Estimates, from a fitted model

For each compound: ML-estimated refractive index; ML-estimated formation enthalpy [eV/atom]; ML-estimated Debye temperature [K]
NaGaSe2 [C2/c] = 2.32, -1.02, 204
K2CaAlF7 = 1.38, -3.76, 413
CsGaSiO4 = 1.63, -2.71, 327
Zn0.6Mn0.4S = 2.32, -1.01, 301
Y4Au2O9 = 2.17, -2.78, 385
CaTlF3 = 1.65, -3.18, 263
RbHoTe2 = 2.59, -1.58, 176
Ca(LiO)2 = 1.73, -2.55, 720
SrSb2F12 [P-1] = 1.39, -2.77, 246
Zn2ReHO5 = 1.89, -1.61, 302
Sr3P2 = 2.94, -1.20, 264
AgGdF4 = 1.59, -3.27, 270
S2Ag6ClO8F = 1.82, -0.99, 175